Approximate values from a learned model for possibly hypothetical materials (not simulated directly):

At the ML-r2SCAN meta-GGA level, AgZn2InSe4 (I-42m) (remark: without LO-TO splitting) shows a top optical phonon of 217 cm⁻¹. At the ML-r2SCAN+U level, CoInWO6 (P312) (remark: without LO-TO splitting) shows a top optical phonon of 830 cm⁻¹. According to ML-r2SCAN meta-GGA, CdSnSbP (P31m) (remark: without LO-TO splitting) has a top optical phonon of 308 cm⁻¹. At the ML-r2SCAN+U level, AcSnSbO6 (P-31c) (remark: without LO-TO splitting) shows a top optical phonon of 679 cm⁻¹. At the ML-r2SCAN meta-GGA level, CaSnBr4 (I4/mcm) (remark: without LO-TO splitting) shows a top optical phonon of 199 cm⁻¹. According to ML-r2SCAN+rVV10, K3AlBi2 (Ibam) (remark: without LO-TO splitting) has a top optical phonon of 275 cm⁻¹. According to ML-r2SCAN meta-GGA, Cr3As2P4Au3 (I41/a) (remark: without LO-TO splitting) has a top optical phonon of 389 cm⁻¹. At the ML-r2SCANh level, ZnCo2O4 (zinc cobaltite) (P2/m) (remark: without LO-TO splitting) shows a top optical phonon of 676 cm⁻¹. According to ML-r2SCAN meta-GGA, La2Ta3TiAgO13 (P1) (remark: without LO-TO splitting) has a top optical phonon of 892 cm⁻¹. At the ML-HSE06 hybrid DFT level, Ba3CaSnPb2O7 (Imm2) (remark: without LO-TO splitting) shows a top optical phonon of 627 cm⁻¹. At the ML-r2SCAN meta-GGA level, Ag2TiI6O18 (R-3) (remark: without LO-TO splitting) shows a top optical phonon of 830 cm⁻¹. According to ML-r2SCAN meta-GGA, Be2AsN3 (Cmc2_1) (remark: without LO-TO splitting) has a top optical phonon of 945 cm⁻¹.